Estimates for ideal, clean interfaces

Within ML-predicted r2SCAN+rVV10, the RuO2 (100)/PrH2 (111) interface is found to have a work of separation of 3.62 J/m².
Within ML-predicted r2SCAN+rVV10, the AgGaS2 (101)/SrHfO3 (010) interface is found to have a work of separation of 0.99 J/m².
Within ML-predicted r2SCAN+rVV10, P4/mmm TaRu(110) on P63/mmc TiSe(10-10) is found to have a work of separation of 2.63 J/m².
P-6m2 MoC(10-10) on R-3m RbYS2(0001) was studied in ML-predicted r2SCAN+rVV10 (remark: this method failed a lab check: work of separation), where its work of separation equals 0.44 J/m².
Within ML-predicted r2SCAN+rVV10, the Rb2PbCl6 (111)/MgSiAs2 (100) interface is found to have a work of separation of 1.54 J/m².
the CrN (100)/CaCN2 (01-12) interface was studied in ML-predicted r2SCAN+rVV10, where its work of separation equals 0.9 J/m².
Within ML-predicted r2SCAN+rVV10, Pm-3m FeNi3(100) on I41/amd YSi2(001) is found to have a work of separation of 4.14 J/m².
Within ML-predicted r2SCAN+rVV10, the HoAs (100)/RuO2 (110) interface is found to have a work of separation of 2.38 J/m².
Within ML-predicted r2SCAN+rVV10, Fm-3m Al(111) on P-4m2 Ga2AsP(100) [zincblende (110)] (remark: this method failed a lab check: work of separation) is found to have a work of separation of 1.04 J/m².
Within ML-predicted r2SCAN+rVV10, the YPt2 (110)/Cu (110) interface is found to have a work of separation of 3.4 J/m².
Within ML-predicted r2SCAN+rVV10, the ZrOS (110)/MgAl2O4 (110) interface is found to have a work of separation of 1.9 J/m².
Within ML-predicted r2SCAN+rVV10, the TmTl (110)/MoSi2 (001) interface is found to have a work of separation of 2.6 J/m².
the NbP (103)/Pt (100) interface was studied in ML-predicted r2SCAN+rVV10, where its work of separation equals 4.15 J/m².
Within ML-predicted r2SCAN+rVV10, the Pd3S (110)/HfRu (110) interface is found to have a work of separation of 3.73 J/m².
Within ML-predicted r2SCAN+rVV10, P63/mmc Tm(0001) on P4/mmm SrNb4O6(001) is found to have a work of separation of 2.49 J/m².
the V (110)/ThS2 (100) interface was studied in ML-predicted r2SCAN+rVV10 (remark: this method failed a lab check: work of separation), where its work of separation equals 2.43 J/m².
Within ML-predicted r2SCAN+rVV10, Pbam Ru5Si3(010) on P42/mnm IrO2(100) is found to have a work of separation of 3.5 J/m².
Within ML-predicted r2SCAN+rVV10, the PdCu3 (100)/LaRh (010) interface is found to have a work of separation of 2.47 J/m².
the SrTl (100)/LaZn (110) interface was studied in ML-predicted r2SCAN+rVV10, where its work of separation equals 1.62 J/m².
Pnma NiSi(111) on P63/mmc Lu(10-10) was studied in ML-predicted r2SCAN+rVV10, where its work of separation equals 4.06 J/m².
the TiN (100)/InSe (0001) [P-6m2] interface was studied in ML-predicted r2SCAN+rVV10 (remark: this method failed a lab check: work of separation), where its work of separation equals 0.5 J/m².
Within ML-predicted r2SCAN+rVV10, the BaZnO2 (01-12)/BaSnO3 (110) interface is found to have a work of separation of 2.13 J/m².
Within ML-predicted r2SCAN+rVV10, the MnPd (101)/FeS2 (100) interface (remark: this method failed a lab check: work of separation) is found to have a work of separation of 1.92 J/m².
Within ML-predicted r2SCAN+rVV10, the Au (111)/Nb5Ge3 (211) interface is found to have a work of separation of 3.07 J/m².